# Properties predicted by machine learning for known or invented materials (not simulated directly)

With ML-RPBE, we obtain for the triclinic C18H18BNO(011) surface (space group P-1, #2) an energy of hydrogen adsorption with the revised Perdew–Burke–Ernzerhof (RPBE) functional of 0.45 eV.
With ML-r2SCAN meta-GGA, we obtain for the (100) surface of TiPt (space group Fm-3m) an E_ads(Cl) from r2SCAN of -2.15 eV.